Predictions of a model fitted to DFT for materials that may not exist (not first-principles results):

Calculations on a (01-1) slab of Ca3SiTe3Pd10 (space group P-1, no. 2) with ML-r²SCAN yield a WF of 4.06 eV.